Machine-learning estimates, not calculations

The Cl_i defect with the F-on-N substitution as its nearest neighbour in wurtzite GaN [P63mc] was studied in estimated HSE06, where its neutral-state association energy equals 2.29 eV. A nearest-neighbor pair of an extra, interstitial Ni atom and a Ti atom occupying a La site in hexagonal La2O3 [P-3m1] was studied in ML-predicted HSE06, where its binding energy associated with Ti_La(+1) + Ni_i(+2) → Ti_La–Ni_i(+3) equals 0.46 eV. A nearest-neighbor pair of substitutional antimony on the zirconium sublattice and calcium substituting for silicon in ZrSiO4 [I41/amd] was studied in surrogate HSE06, where its binding energy with pair and constituents neutral equals 3.73 eV. Within surrogate HSE06, a single P atom replacing Ga directly beside the Be_Ga substitutional defect in InGaZnO4 [P2/m] (an ordered alloy) is found to have an energy gain upon Be_Ga(-1) + P_Ga(+2) → Be_Ga–P_Ga(+1) of 0.93 eV. A nearest-neighbor pair of a vacant Ga site and a vacancy on the Ga site in β-Ga2O3 was studied in surrogate HSE06, where its binding energy at E_F = the host's own trapped hole's level equals 0.54 eV. The Al_Zr-Ni_i pair in monoclinic ZrO2 [P21/c] was studied in estimated HSE06, where its binding energy (positive if they attract) (Al_Zr(-1) + Ni_i(+1) → Al_Zr–Ni_i(0)) equals 1.1 eV. A phosphorus atom occupying an aluminum lattice site complexed with a vanadium interstitial defect in θ-Al2O3 was studied in ML-estimated HSE06, where its binding energy of the complex for P_Al^{-1} + vanadium_i^{0} ⇌ (P_Al-vanadium_i)^{-1} (isolated defects minus complex) equals 2.89 eV. Within ML-estimated HSE06, the Re_Al-Y_Al pair in wurtzite AlN [P63mc] is found to have a binding energy (positive if they attract) (Re_Al(+2) + Y_Al(0) → Re_Al–Y_Al(+2)) of 0.15 eV. Within surrogate HSE06, the nearest-neighbour configuration of Se substituting for O and a single P atom replacing O in bixbyite Sc2O3 is found to have a binding energy associated with P_O(+1) + Se_O(0) → P_O–Se_O(+1) of 1.23 eV. Within ML-predicted HSE06, titanium in place of one gallium atom beside a Si_Ga substitution in 3C-GaP is found to have a binding energy at E_F = the valence band's top of -0.31 eV. F on the O sublattice with a single Nb atom replacing Ge as its nearest neighbour in tetragonal GeO2 was studied in ML-HSE06, where its binding energy (positive if they attract) (F_O(+1) + Nb_Ge(+1) → F_O–Nb_Ge(+2)) equals -0.4 eV. Within estimated HSE06, a complex of Ba on the Hf site and a vacant Hf site in monoclinic HfO2 is found to have a fixed-charge binding energy (q = -6) of -0.52 eV. Within ML-estimated HSE06, the first-neighbour pair formed by substitutional P on the In site and As at a site normally held by O in bixbyite In2O3 is found to have a charge-conserving binding energy for As_O(+1) + P_In(+2) → As_O–P_In(+3) of 1.07 eV. Within ML-predicted HSE06, the Au_Si substitutional defect with Zn on the Si sublattice as its nearest neighbour in silicon is found to have a pair binding energy (Au_Si(+1) + Zn_Si(0) → Au_Si–Zn_Si(+1)) of 1.63 eV. Within ML-predicted HSE06, the Fe_Ti-Fe_Ti pair in antiferrodistortive SrTiO3 is found to have an energy released by the reaction Fe_Ti(+1) + Fe_Ti(+1) → Fe_Ti–Fe_Ti(+2) of 0.05 eV. A complex of Ga on the B sublattice and one C atom in place of a host B atom at nearest-neighbour separation in BN [F-43m] was studied in surrogate HSE06, where its binding energy for E_F pinned at the valence band's top equals 0.17 eV. Within estimated HSE06, a substitutional O impurity complexed with a substitutional vanadium impurity in diamond (carbon) is found to have a binding energy for n-type limit, E<sub>F</sub> = E<sub>c</sub> (isolated defects minus complex) of 3.95 eV. The 1NN complex of substitutional Te on the Si site with one Mg atom in place of a host Si atom in 4H-SiC was studied in estimated HSE06, where its binding energy with the Fermi level at the valence band's top equals 0.11 eV. A complex of the Si vacancy and an extra Cu atom between lattice sites at nearest-neighbour separation in α-quartz SiO2 was studied in ML-estimated HSE06, where its fixed-charge binding energy (q = +1) equals 2.71 eV. Within surrogate HSE06, a nearest-neighbor pair of an antimony atom occupying a germanium site and substitutional lanthanum on the germanium sublattice in diamond-cubic Ge [Fd-3m] is found to have a binding energy of the complex formed via La_Ge(+1) + Sb_Ge(+1) → La_Ge–Sb_Ge(+2) of 0.2 eV. Within ML-predicted HSE06, iron replacing a hafnium atom next to an yttrium atom occupying a hafnium site in HfZrO4 [Pc] (an ordered alloy) is found to have an energy released by the reaction Fe_Hf(-2) + Y_Hf(-1) → Fe_Hf–Y_Hf(-3) of -0.23 eV. N substituting for O next to Nb at a Be site in wurtzite BeO was studied in ML-predicted HSE06, where its defect-pair binding energy for N_O(-1) + Nb_Be(-1) → N_O–Nb_Be(-2) equals -0.05 eV. N on the As sublattice immediately neighbouring Br substituting for As in zinc-blende GaAs was studied in estimated HSE06, where its equilibrium binding energy at mid-gap equals 0.11 eV. Within surrogate HSE06, a complex of a Li atom occupying a Mo site and Y substituting for Mo in molybdenite (MoS2) [P63/mmc] is found to have a charge-conserving binding energy for Li_Mo(-1) + Y_Mo(-1) → Li_Mo–Y_Mo(-2) of 0.82 eV.